# Learned estimates of DFT results (not simulated directly)

ML-r2SCAN gives Zn and Au on each other's sites in AuZnIn4 [No. 123] (charge: 0) a close anti-site pair energy of 0.3 eV.

ML-r2SCAN+rVV10 on a learned potential's paths predicts that Cd(i) migration in ZnCdTe2 [No. 115] (ion charge: 2, path: the easiest) has a migration barrier of 0.4 eV.

ML-r2SCAN with HSE06 band edges predicts that the InGaP2(110)/ScPd interface (remark: this method failed a lab check) has an electron injection barrier of 0.7 eV.

ML-r2SCAN+rVV10 predicts that AsTeCl [No. 156] has a hole effective mass of 0.8 m0.

ML-r2SCAN gives Cu and Cr on each other's sites in Cu4CrSe5 [No. 166] (charge: 0) a close anti-site pair energy of 0.7 eV.

ML-r2SCAN predicts that Ba0.64Si0.36O1.26N0.066 glass (remark: a learned potential made the glass) has a total dielectric constant (electronic + ionic) of 14.

ML-r2SCAN gives 28.2Al2O3–52.6SiO2–19.2SrO glass (mol%) (remark: a learned potential made the glass) a predicted electronic gap counting tail states of 4.4 eV.

ML-r2SCAN+rVV10 with HSE06 band edges gives a V(Se) center in Sr2SeS [No. 166] (in the growth that favours it most) (remark: further charges may be stable) a defect formation energy E^f for a mid-gap Fermi level of -0.8 eV.

ML-r2SCAN+U predicts that Ni4Co5Te3O18 [C2/c] has a hole effective mass of 9 m0.

ML-r2SCAN+U predicts that green phase BaSm2CuO5 (remark: 4f levels left out) has a predicted VBM–CBM gap of 2.2 eV.

ML-r2SCAN predicts that the (001) WV2B4 surface [No. 71] has a surface energy of 3.4 J/m2.

an ML model of the study of adsorption in HSE06 (starting from r2SCAN's structures) gives the (10-11) SrAg2Al3 surface [No. 191] a COOH adsorption energy (HSE06) of -1.5 eV.